# Surrogate-model predictions for possibly hypothetical materials (not calculations)

Q: What does ML-DFT-HSE06 give for Ca4Cr6Co3Ni4Pd3 (Pm)?
A: The estimated VBM–CBM gap is 0.00 eV.

Q: What does ML-r²SCAN+rVV10 give for the (201) CsCrPuS3 surface (Cmcm)?
A: The WF is 3.26 eV.

Q: What does ML-DFT-r2SCAN give for C13H18BrNO (P21) (remark: without LO-TO splitting)?
A: The highest phonon wavenumber at q = 0 (without LO–TO splitting) is 3202 cm-1.

Task: estimate the ML-r²SCAN on a learned potential's paths result for diffusion of interstitial Pt in Mg3Pt4Al (P4/mmm) (path: the easiest).
Answer: activation barrier for hopping 0.36 eV

Task: estimate the ML-DFT-r2SCAN result for a-W13Si63B24 (remark: a learned potential made the glass).
Answer: formation energy E_f 0.28 eV/atom

Task: estimate the ML-DFT-r2SCAN result for amorphous Si55B39Y6 oxide (remark: a learned potential made the glass).
Answer: DC dielectric constant 4.28

Task: estimate the ML-DFT-r2SCAN result for Al and Sc on each other's sites in Y2ScAl3In6O18 (Pnma) (charge: 0).
Answer: close anti-site pair energy 0.89 eV

Task: estimate the ML-DFT-r2SCAN result for Ru and Ge on each other's sites in U3Ru2Ge3 (Cmcm) (charge: 0).
Answer: close anti-site pair energy 1.32 eV